Approximate values from a learned model for known or invented materials (not first-principles results).

Pb2Sc4ZrO12 (P1, triclinic), neutral O vacancy, O-rich; ML-DFT-r2SCAN; ΔEf 2.06 eV
Cu2Y2O5 (Pna21, orthorhombic); ML-DFT-r2SCAN; hole mass 14.1 mₑ
Ti3Zn6Ni8 (P4/mmm, tetragonal), neutral Ni vacancy, Ni-rich; ML-DFT-r2SCAN; ΔEf 0.93 eV
amorphous silicon magnesium oxynitride (Si0.63Mg0.37O1.353N0.185); ML-DFT-r2SCAN (remark: a learned potential made the glass); estimated band gap (tail states included) 3.68 eV